## germanium/zinc sulfide heterostructure, strained to Ge (110)
ML-HSE06+SOC results
remark: this method failed a lab check
ΔEv (Ge relative to ZnS): 1.96 eV

## ScReRu₂Si₄ [P-1, triclinic], V(Ru) defect, optimal growth conditions for forming the defect
ML-r²SCAN with HSE06 band edges results
remark: further charges may be stable
defect formation energy E^f for a mid-gap Fermi level: 1.31 eV

## a-YAlOx (Y:Al = 85:15)
ML-r²SCAN+rVV10 results
remark: a learned potential made the glass
E-modulus: 114 GPa

## amorphous bismuth tungsten aluminum oxynitride (Bi₀.₅₃W₀.₃₇Al₀.₁O₁.₃₉₄N₀.₄₄)
ML-r²SCAN+rVV10 results
remark: a learned potential made the glass
E-modulus: 56 GPa

## Cs₂NaCdF₆ [Fm-3m, cubic]
ML-r2SCAN results
plasma energy ħω_p: 0.76 eV

## Be₁₅MoO₁₆ [I-42m, tetragonal], T = 300 K
ML-r2SCAN results
isotope-pure lattice thermal conductivity (LTC): 54 W/(m·K)

## film of vanadium(110) on Sr-terminated strontium zirconate (101) (orthorhombic perovskite type)
ML-r²SCAN+rVV10 with HSE06 band edges results
n-type Schottky barrier height: 0.79 eV

## Sr₇Ag(O₂)₈ [P1, triclinic]
ML-PBEsol results
bulk elastic modulus: 71 GPa

## LiPrS₂ [P-42₁m, tetragonal]
ML-r²SCAN+rVV10 results
remark: 4f levels left out
predicted Eg: 2.10 eV

## film of iron(110) on tellurium dioxide (100) (paratellurite type)
ML-r²SCAN+rVV10 with HSE06 band edges results
n-type Schottky barrier height: 2.04 eV

## PbMoO₄ [C2/m, monoclinic], T = 300 K
ML-r²SCAN+U results
isotope-pure lattice thermal conductivity (LTC): 0.94 W/(m·K)

## CaMn₂F₆ [Immm, orthorhombic]
ML-r²SCAN+U results
bulk elastic modulus: 92 GPa

## amorphous Si25S12Se63
ML-r²SCAN+rVV10 results
remark: a learned potential made the glass
E-modulus: 11.4 GPa

## film of CuAu(101) on niobium pentoxide (111) (B-type pentoxide type)
ML-r²SCAN+rVV10 results
remark: this method failed a lab check
separation work: 0.73 J/m^2

## Cs₅Li₄Sc₁₀S₂₀ [R3c, rhombohedral]
ML-r²SCAN+rVV10 results
shear modulus: 27.3 GPa

## YbCl₂ [Pbca, orthorhombic]
ML-r2SCAN results
CBM effective mass: 0.40 m₀

## CePd₂O₆ [C2, monoclinic]
ML-r2SCAN results
CBM effective mass: 8.8 m₀

## Bi₄Ge₆O₁₇Te [P1, triclinic]
ML-r²SCANh results
predicted Eg: 3.38 eV

## indium phosphide (100) covered by dinickel phosphide
ML-r²SCAN with HSE06 band edges results
remark: this method failed a lab check
n-type Schottky barrier height: 0.41 eV

## CsNa2As [Pmmn]
ML-r²SCAN+rVV10 results
CBM effective mass: 0.152 m₀

## Li2BaSnS4 [I-42m], (001) surface
ML-r²SCAN+rVV10 results
ionization energy: 5.52 eV

## BaSn₂MnS₅ [P1, triclinic]
ML-r²SCAN and PBEsol+U results
ε(0): 22.4

## a-Hf₀.₇₇Mg₀.₁₉La₀.₀₄Ox
ML-r²SCAN+rVV10 results
remark: a learned potential made the glass
E-modulus: 143 GPa

## Ba2TiO4 [P21/c], Al on Ti's site
ML-r²SCAN with HSE06 band edges results
remark: further charges may be stable
(0/-) thermodynamic transition level above the valence band edge: 1.35 eV

## Rb₅Tl₃VF₁₀ [C2/c, monoclinic]
ML-HSE06 results
predicted Eg: 2.48 eV

## Cs2SrBr3Cl [P-1]
ML-HSE06 results
predicted Eg: 5.65 eV

## Mg₁₂Ta₁₄AgPt₃N₆ [Cm, monoclinic]
ML-r2SCAN results
bulk elastic modulus: 148 GPa

## a-SiO₂/a-HfO₂ interface with Lu–Tl oxide interlayer (cation ratio 50:50, total cation dose 10.9×10¹⁴ cm⁻²)
ML-r2SCAN results
remark: a learned potential made the glass; this method failed a lab check; the HfO2 is largely crystalline
ΔVt: -0.742 V

## YIr₂Ga₄ [R-3m, rhombohedral]
ML-r2SCAN results
predicted Eg: 0.00 eV

## amorphous Si56Al25Y19 oxide
ML-r2SCAN results
remark: a learned potential made the glass
dielectric constant κ (static): 7.09

## LaZrO2N [Pnma]
ML-r2SCAN results
remark: without LO-TO splitting
highest optical phonon frequency at Γ: 776 cm-1

## (20-21) Ce₂Zn₆Ge₃ surface [P-62m, hexagonal]
ML-r2SCAN results
work function φ: 3.83 eV